Rough figures, taken from calculations and perturbed at random

We ran approximate HSE on the Si_Hf–N_O center in monoclinic hafnium oxide in P21/c and found that its binding energy (neutral defects, energy released on pairing) is 0.7 eV.
When the Sn_Si–Ge_Si center in silicon is calculated with approximate HSE, the binding energy (neutral defects, energy released on pairing) is -0.07 eV.